Surrogate-model predictions

tetragonal Y$_{2}$BiO$_{2}$(001) covered by hexagonal Ti(10-11) was studied in surrogate r2SCAN+rVV10, where its work of separation equals 3.22 J/m².